Estimates, from a fitted model

# ML-estimated band gap [eV]; ML-estimated compression modulus [GPa]; ML-estimated Debye temperature Θ_D [K]; ML-estimated total thermal conductivity [W/m·K]
Sr2As0.6P0.4: 0.61 37.5 230 1.11
YNdTa2TeO10: 3.96 124 370 1.51
RbCdBr2.85Cl0.15: 3.98 20.0 150 0.465
AgGaCl4O12: 3.88 21.7 240 1.31
SrVBiO5: 2.83 49.6 300 1.74
Sr0.85Ba0.15Ag2GeS4: 1.84 47.0 220 0.56
Pt0.8Ir0.2F4: 1.66 29.3 200 2.47
PbTe0.57N0.03Se0.35S0.05: 0.32 43.7 170 0.92
Mo0.71W0.29S2: 1.99 54 290 74
Fe(ClO3)3: 3.00 22.8 270 2.47
Ho2Ba3As4S16: 2.48 31.5 230 0.93
Ce(AsO2)3: 2.54 45.6 290 2.31
NaCd3I7: 3.14 15.1 110 0.428
Zn0.93Cu2Cd0.07SnS4: 1.50 71 300 3.79
W0.99Y0.01O3: 2.80 103 380 7.1
Rb2Ho3Mn2Cr3O17: 1.38 65 330 2.07
Cs7Co2O6 (C2/c): 1.52 25.8 150 0.82
Cs2NaMo0.01Sc0.99I6: 2.74 13.4 120 0.491
Tb4Si0.5Ge0.5Br6: 0.92 30.2 190 0.68
CsPbI1.97Br1.03: 2.00 13.3 110 0.248
Ba0.6Sr0.4O: 4.57 80 320 2.10
Sm2AgAsH12: 2.47 46.3 330 1.63
Ga0.45In0.55As0.173Sb0.827: 0.35 55 230 3.72
Pb0.96Sn0.04Se: 0.16 52 170 1.50
Zn0.6Be0.4CN2: 4.62 74 430 3.65
Dy4TiSe3.2S0.8O4: 0.45 89 290 1.60
AgTlS2: 1.31 45.5 170 1.06
SnS1.9Se0.1: 2.06 30.7 230 3.21
Cd2ZnSi2S7: 3.42 49.1 280 1.39
Se0.9S0.1Pb2O5 (C2/m): 3.79 42.3 200 1.08
BiI0.97Cl0.03O: 1.77 36.6 150 1.02
Lu0.61Nd0.39VO4: 3.58 129 400 6.3